Estimates from a network trained on simulations (not calculations).

ML-r²SCAN run on Au2CaGeS4 in I222, neutral S vacancy, S-rich finished: formation energy E_f = 1.61 eV
ML-r2SCAN+rVV10 run on Tl2BaO2 in R-3m finished: hole effective mass = 0.85 m₀
ML-r2SCAN+rVV10 run on Hf19.2Y17O63.8 glass (remark: a learned potential made the glass) finished: formation energy = -3.77 eV atom⁻¹
ML-HSE06 run on YPdSb (yttrium palladium antimonide) in F-43m finished: ε_∞ = 14.6
ML-r²SCAN run on Nb2Al2Fe4B3 (niobium aluminum iron boride) in I4mm finished: predicted electronic band gap = 0.00 eV
ML-PBEsol run on Ta4Fe2Mg intermetallic in Fd-3m finished: electrical resistivity at 300 K = 115 micro-ohm cm
an ML model of a dielectric-dependent hybrid+SOC run on SrHfxTi1−xO3 (x = 0.5)/lead titanate heterojunction, (001) orientation, at the in-plane lattice constant of GdScO3 (remark: this method failed a lab check) finished: electron barrier from SrHf0.5Ti0.5O3 into PbTiO3 = -1.02 eV
ML-HSE06+SOC run on Si1−xGex (x = 0.78125)/indium phosphide heterojunction, (001) orientation, at the in-plane lattice constant of Ge (remark: this method failed a lab check) finished: hole barrier from Si0.21875Ge0.78125 into InP = 0.66 eV